Estimates, from a fitted model

For each compound: ML-estimated static dielectric constant; ML-estimated thermal conductivity [W/m·K]; ML-estimated bandgap [electron-volts]
orthorhombic NdTiNbO6 (Pnma): 39.1 1.97 3.46
BaTa2Fe2O9: 33.3 2.90 2.34
YLuO3: 16.9 4.68 5.89
GePb2Se3: 125 0.70 0.40
V3Bi3YHO14: 27.2 1.26 2.65
Nd2ZrNiO6: 22.9 2.60 3.22
magnesium metaphosphate (MgP2O6): 5.6 5.5 8.50
BiAsSe3: 68 0.62 0.85
K0.4Cs1.6PtBr4 (P4/mmm): 5.3 0.60 1.92
La2MnCoS6: 21.6 1.25 0.89
CeMnO3: 19.6 3.44 1.26
Ti(BrO3)4: 14.2 1.66 3.67
SrZrGe2O7: 12.0 2.40 5.26
PbZn0.283Nb0.5613Sb0.0057Ti0.15O3: 116 1.15 3.33
Na2Sr0.15Ca0.85V4O12: 8.0 2.02 2.92
Gd2MnCuO6: 19.1 2.66 1.30
CsNbS2O7: 13.5 1.52 3.80
NaNb0.43O3Ta0.57: 82 2.54 3.59
Zn0.82Fe0.18O: 9.4 10.1 3.28
Na4In2Si4O13 (Pna21): 7.3 2.85 4.94
Hf3PdO8: 18.2 4.35 2.36
NdTiSbO6: 20.5 4.03 3.40
Rb0.0002Na0.0068Al0.014Si0.988O2: 4.57 5.7 7.54
Sr2NiGe2O7: 9.1 2.51 4.02